Estimated by a model fitted to DFT

RuAl(110) on HfSi(210) (FeB structure) by surrogate r²SCAN+rVV10 (remark: this method has passed no lab check, and failed one on pairs that react) => work of separation 3.85 J/m²
W2B(101)–Pt(001) interface by surrogate r²SCAN+rVV10 (remark: this method has passed no lab check, and failed one on pairs that react) => work of separation 5.69 J/m²